Estimates for ideal, clean interfaces

At the ML-estimated r2SCAN+rVV10 level, Ti₂AlN (0001) deposited on Mo₂GaC (0001) shows a work of separation of 6.16 J/m².

At the ML-estimated r2SCAN+rVV10 level, Ti₂AlN (0001) deposited on CaHBr (001) (remark: this method failed a lab check: work of separation) shows a work of separation of 0.44 J/m².

At the ML-estimated r2SCAN+rVV10 level, Pnma PbCl2(100) on Pnma GeS(100) shows a work of separation of 0.22 J/m².

According to ML-estimated r2SCAN+rVV10, Pd₂B (010) deposited on LiZnN (100) (remark: this method failed a lab check: work of separation) has a work of separation of 2.11 J/m².

According to ML-estimated r2SCAN+rVV10, ZrS₂ (0001) deposited on DyCl₃ (001) has a work of separation of 0.08 J/m².

At the ML-estimated r2SCAN+rVV10 level, α-W (111) deposited on Ir₃Si₄ (100) shows a work of separation of 4.57 J/m².

According to ML-estimated r2SCAN+rVV10, Pt (100) deposited on PdGa (100) has a work of separation of 3.67 J/m².

At the ML-estimated r2SCAN+rVV10 level, Fd-3m YPt2(110) on F-43m InSb(110) (remark: this method failed a lab check: work of separation) shows a work of separation of 2.06 J/m².

According to ML-estimated r2SCAN+rVV10, SrHCl (001) deposited on SrTe (100) has a work of separation of 0.24 J/m².

According to ML-estimated r2SCAN+rVV10, baddeleyite-structured ZrO₂ (001) covered by Au (001) (remark: this method failed a lab check: a work of adhesion's change between two substrates) has a work of separation of 0.86 J/m².

At the ML-estimated r2SCAN+rVV10 level, Re(0001) on TiB(210) (FeB structure) (remark: this method has passed no lab check, and failed one on pairs that react) shows a work of separation of 5.64 J/m².

According to ML-estimated r2SCAN+rVV10, WB (112) covered by Ni (001) (remark: this method has passed no lab check, and failed one on pairs that react) has a work of separation of 4.72 J/m².